Throughout this document, values are a machine-learned model's estimates of what the named functional would produce, not calculations or measurements. Some random noise has been added.

As for the Y3Si5/Ge(110) heterointerface hosting substitutional Te (remark: an idealized interface), the segregation energy per dopant atom with ML-predicted r2SCAN comes out at -3.4 eV.
For reference, the ML-predicted r2SCAN best-site segregation energy (interface minus semiconductor interior) for Zn at a site normally held by Si at the MoNi3/Si(110) interface (remark: an idealized interface) is about -2.3 eV.
Within the ML-predicted HSE06 approximation, the pairing energy (energy released on pairing) for neutral pair from neutral constituents for a vanadium substitutional complexed with an arsenic substitutional in Si takes the value 1.14 eV.
At the ML-predicted HSE06 level, the binding energy (positive if they attract) (between neutral defects) for a vacancy–aluminum defect pair (V_In–Al_i) in CuAu-I ordered In0.5Ga0.5As (P-4m2, alloy in an ordered configuration) is 3.55 eV.
The work of separation after relaxation that ML-predicted r2SCAN assigns to Al3Sc(111) bonded to TiSi(001) (FeB structure) with 1.3e15 H atoms per square centimetre in between (remark: not checked against measurements) is 1.2 J m-2.
ML-predicted r2SCAN puts the interface segregation energy (referenced to the dopant inside the semiconductor, negative if the best interface site attracts it) for the PdTe2 (relaxed from COD 2004955)/SiGe(110) interface with a substitutional Zn atom (remark: an idealized interface) at -1.37 eV.
Applied to the complex formed by a Be-for-Zr substitution and an interstitial Pt atom in monoclinic zirconium oxide, ML-predicted HSE06 gives the binding energy (positive if they attract) (between neutral defects) as about 6.0 eV.
Property: interfacial work of separation; system: the Pd(111)-on-MoO2(-101) (tugarinovite structure) interface carrying 9.9 Mg atoms per square nanometre (remark: not checked against measurements); ML-predicted r2SCAN value: about 1.5 J m-2.
System: the Li(110)/Mo2C(111) (ζ-Fe2N structure) boundary decorated with 9.2e14 atoms/cm² of O (remark: this method has passed no lab check, and failed one on pairs that react); functional: ML-predicted r²SCAN+rVV10; relaxed work of separation (cost per unit area of detaching the film, with the impurity on the more favourable face): 1.17 J m-2.
For ZnO(10-10) (wurtzite structure) covered first with F at 7.0 atoms per nm² and then with Re(0001) (remark: not checked against measurements), ML-predicted r2SCAN gives the work of separation after relaxation as 0.8 J m-2.
The ML-predicted r²SCAN+rVV10 value of the work of separation for NiGe(210) (MnP structure) coated with TiN(001), with 5.0 N atoms per square nanometre at the boundary (remark: this method has passed no lab check, and failed one on pairs that react) is 2.1 J m-2.
If ML-predicted HSE06 is used for a substitutional Ti impurity at the B site complexed with the B self-interstitial in c-boron nitride, the resulting pairing energy (> 0 is attractive) for neutral pair from neutral constituents is 0.6 eV.
Using ML-predicted HSE06, we find that the binding energy (positive if they attract) (between neutral defects) for interstitial Mn next to interstitial Mo in diamond-cubic Ge (Fd-3m) is 1.27 eV.
The dopant segregation energy (positive if the dopant prefers the semiconductor interior to every interface site) obtained with ML-predicted r2SCAN for LaNi3 on Si(111) with interstitial N at the interface (remark: an idealized interface) is -1.7 eV.
Property: binding energy (positive if they attract) (between neutral defects); system: a Pd interstitial defect adjacent to Ga-site C (Pd_i–C_Ga) in GaP; ML-predicted HSE06 value: about 1.5 eV.
ML-predicted HSE06 | Li on Si's site next to Sb on N's site in beta-Si3N4 (P63/m) | binding energy E_b (> 0 is attractive) for neutral defects | 4.7 eV
